OPt₄SeTe₆Y₁₂ [#12] by ML-DFT-HSE06 => estimated band gap 0.00 eV
(1 0 0) MoO₄Pt surface [#229] by ML-DFT-r2SCAN => E_surf 0.44 J m⁻²
Ag₂Cr₂MnS₆ [#12], at a temperature of 300 K by ML-DFT-r2SCAN => lattice thermal conductivity without isotope scattering 6.3 W m-1 K-1
NbAs₂(101̄)/CuAlS₂(101) interface by ML-r²SCAN+rVV10 (remark: this method failed a lab check) => ideal work of separation (W_sep) 0.64 J m⁻²
Ba2Hf3S8 [C2/m], (101) surface, from the bulk band edges by ML-DFT-HSE06 => VBM depth below vacuum 6.16 eV
Co₃Cu₁₃O₁₇ [#57] by ML-r²SCAN+U => modulus of rigidity (G) 45.9 GPa
GeSn₂ [#160] by ML-DFT-r2SCAN => ΔH_f 0.06 eV per atom
As₄Er₅S [#71] by ML-DFT-r2SCAN => compression modulus 89 GPa
(1 0 1̄) Br₄CdK₂V surface [#5] by ML-DFT-r2SCAN => VBM depth below vacuum 4.26 eV
InAs₁₋ₓPₓ (x = 0.1875)/HgₓZn₁₋ₓSe (x = 0.3125) interface, (001) orientation, at the in-plane lattice constant of InP by ML-HSE06 with spin–orbit coupling (remark: this method failed a lab check) => valence band lineup (InAs₀.₈₁₂₅P₀.₁₈₇₅ measured from Hg₀.₃₁₂₅Zn₀.₆₈₇₅Se) 0.57 eV
CuO₈W₂Zn [#1], W_Cu center by ML-r²SCAN with HSE06 band edges (remark: further charges may be stable) => trap level E_t − E_v (−/0) 3.22 eV
As₂InNaTa₂ [#12] by ML-DFT-r2SCAN => plasma frequency 2.52 eV
NiBi2 on InAlP2(001) by ML-r²SCAN with HSE06 band edges (remark: this method failed a lab check) => n-type Schottky barrier 1.23 eV
Na2MnCl4O8 [R-3m] by ML-DFT-HSE06 => ΔH_f -0.70 eV per atom
Ba₄Sb₂O(001)/ZnGa₂O₄(111) interface by ML-r²SCAN+rVV10 (remark: this method failed a lab check) => ideal work of separation (W_sep) 2.16 J m⁻²
In(101) on AlF3(10−10) (rhombohedral trifluoride structure) by ML-r²SCAN+rVV10 with HSE06 band edges => n-type Schottky barrier 1.68 eV
KDyS₂(101̄4)/Cu₃NbS₄(100) stack by ML-r²SCAN+rVV10 with HSE06 band edges (remark: 4f levels left out) => valence band lineup (KDyS₂ measured from Cu₃NbS₄) 0.21 eV
Mg₄SSe₁₅Zn₁₂ [#8], Vac_Mg center, under the most favorable growth conditions for the defect by ML-r²SCAN with HSE06 band edges (remark: further charges may be stable) => midgap formation energy 1.24 eV
amorphous silicon aluminum tantalum oxynitride (Si₀.₅₉Al₀.₃₃Ta₀.₀₈O₁.₂₀₆N₀.₄₄₆) by ML-DFT-r2SCAN (remark: a learned potential made the glass) => per-atom formation energy -2.39 eV per atom
LiSr2GaS4 [P21/m] by ML-r²SCAN and r²SCAN+rVV10 => clamped-ion dielectric permittivity ε(∞) 4.63
Hf₇O₃₂TbZn₁₆ [#12] by ML-r²SCANh => ΔH_f -2.49 eV per atom
FeO₄ScV₂ [#164], Se_O center, under the most favorable growth conditions for the defect by ML-r²SCAN with HSE06 band edges (remark: further charges may be stable) => midgap formation energy 2.47 eV
DyPS4 [I41/acd], S vacancy by ML-DD-RSH-CAM (remark: further charges may be stable; 4f levels left out) => trap level E_t − E_v (0/+) 1.39 eV
CaCl₃N₉Ra₂ [#130], at a temperature of 300 K by ML-DFT-r2SCAN => lattice thermal conductivity without isotope scattering 1.27 W m-1 K-1